Machine-learning estimates, not calculations

compound & space group & system & functional & result \\
\hline
bulk hexagonal BN & - & complex of carbon at a nitrogen site and a potassium atom at an interstitial site & ML-estimated HSE06 & binding energy (positive if they attract) (C_N(-1) + K_i(+1) → C_N–K_i(0)) 1.65 eV \\
diamond-cubic Ge & Fd-3m & V_Ge vacancy next to interstitial sodium & ML-estimated HSE06 & neutral complex dissociation energy 1.3 eV \\
rutile SnO2 & - & extra Cu atom between lattice sites as a nearest neighbour of an interstitial Fe atom & ML-HSE06 & reaction energy gain for Cu_i(+2) + Fe_i(+3) → Cu_i–Fe_i(+5) -1.56 eV \\
diamond cubic Si & - & Pd replacing a Si atom paired with a Zn atom occupying a Si site & estimated HSE06 & binding energy (positive if they attract) (between neutral defects) 1.97 eV \\
β-Si3N4 & P63/m & nearest-neighbor pair of a lithium interstitial and interstitial hydrogen & ML-predicted HSE06 & pair binding energy (H_i(-1) + Li_i(-1) → H_i–Li_i(-2)) -0.01 eV \\
monoclinic HfO2 & - & B_Hf-C_i complex & estimated HSE06 & binding energy of the pair in charge state -3 1.43 eV \\
2H-AlN & - & nearest-neighbour pair of the V_Al defect and Sn substituting for Al & ML-predicted HSE06 & defect-pair binding energy for Sn_Al(+1) + v_Al(-3) → Sn_Al–v_Al(-2) 1.86 eV \\
monoclinic ZrO2 & - & Se on O's site next to interstitial C & surrogate HSE06 & complex binding energy for total charge +4 0.61 eV \\
4H-SiC & P63mc & Ge_Si-K_i complex & estimated HSE06 & binding energy at E_F = the conduction band's bottom 0.07 eV \\
B1 MgO & - & Y on the Mg sublattice as a nearest neighbour of Hf occupying one Mg site & ML-estimated HSE06 & defect-pair binding energy for Hf_Mg(+1) + Y_Mg(+1) → Hf_Mg–Y_Mg(+2) -0.31 eV \\
alpha-quartz GeO2 & P3121 & one Be atom in place of a host Ge atom directly beside the Ti-on-Ge substitution & surrogate HSE06 & binding energy (positive if they attract) (Fermi level at mid-gap) 0.37 eV \\
alpha-quartz SiO2 & P3221 & Be_Si substitution paired with F at an O site & surrogate HSE06 & energy gain upon Be_Si(-1) + F_O(+1) → Be_Si–F_O(0) 2.94 eV \\
zinc-blende InP & - & single N interstitial adjacent to the P monovacancy & ML-predicted HSE06 & binding energy (attraction positive) for v_P(+1) + N_i(0) → v_P–N_i(+1) 1.7 eV \\
zinc-blende GaAs & - & Ti on Ga's site next to W on Ga's site & ML-estimated HSE06 & binding energy (positive if they attract) (Fermi level at the valence band's top) -0.66 eV \\
α-Al2O3 & - & complex of C at an O site and Li at an Al site & ML-estimated HSE06 & E_B (neutral) 5.65 eV \\
2H-WSe2 & P63/mmc & complex of substitutional S on the Se site and one La atom in place of a host W atom at nearest-neighbour separation & surrogate HSE06 & Fermi-level-dependent binding energy at the valence band's top 0.47 eV \\
HfZrO4 & Pc & 1NN complex of Cr at an interstitial site with La occupying one Hf site, an ordered alloy & ML-HSE06 & binding energy (positive if they attract) (La_Hf(-1) + Cr_i(+3) → La_Hf–Cr_i(+2)) 0.74 eV \\
InGaZnO4 & P2/m & Ag_In-Ti_Zn complex, an ordered alloy & ML-HSE06 & complex binding energy with E_F at mid-gap 1.36 eV \\
fluorite CeO2 & - & C_O-Ga_O complex & ML-predicted HSE06 & binding energy in the neutral charge state 2.09 eV \\
α-GaN & - & Be_i interstitial beside a tungsten atom occupying a gallium site & estimated HSE06 & binding energy at E_F = the valence band's top -2.45 eV \\
diamond & - & 1NN complex of substitutional As on the C site with Se at a site normally held by C & estimated HSE06 & binding energy at E_F = the conduction band's bottom 2.27 eV \\
bixbyite In2O3 & Ia-3 & Hf at a site normally held by In and a single O vacancy side by side & estimated HSE06 & binding energy with the Fermi level at the host's own trapped hole's level -0.94 eV \\
rutile TiO2 & P42/mnm & interstitial F beside La substituting for Ti & ML-predicted HSE06 & fixed-charge binding energy (q = -2) 0.33 eV \\
β-Ga2O3 & - & La_Ga substitutional defect adjacent to one Li atom in an interstitial position & ML-estimated HSE06 & association energy for La_Ga(0) + Li_i(+1) → La_Ga–Li_i(+1) 0.14 eV \\
zinc-blende GaP & F-43m & 1NN complex of In substituting for Ga with one O atom in place of a host P atom & ML-predicted HSE06 & charge-neutral pair binding energy 0.45 eV \\
HfSiO4 & I41/amd & Mg_Hf-V_Si pair & ML-estimated HSE06 & binding energy, neutral complex from neutral partners 1.5 eV \\
2H-MoS2 & P63/mmc & one Be atom in place of a host Mo atom and Re substituting for Mo on neighbouring sites & surrogate HSE06 & charge-conserving binding energy for Be_Mo(-2) + Re_Mo(0) → Be_Mo–Re_Mo(-2) 0.98 eV \\
tetragonal SrTiO3 & - & In on Ti's site next to a vacancy of O & ML-HSE06 & fixed-charge binding energy for In_Ti(-1) + v_O(+2) → In_Ti–v_O(+1) 0.02 eV \\
zinc-blende SiGe & F-43m & Sb on Si's site next to vanadium (V, which isn't a vacancy) on Ge's site, an ordered alloy & ML-HSE06 & binding energy of the complex ((Sb(Si)-vanadium(Ge))⁰ from Sb(Si)⁺ + vanadium(Ge)⁻, > 0 is attractive) 0.82 eV \\
bixbyite Y2O3 & - & Ta_Y-Li_i pair & ML-estimated HSE06 & binding energy (positive if they attract) (Ta_Y(+2) + Li_i(+1) → Ta_Y–Li_i(+3)) -0.24 eV \\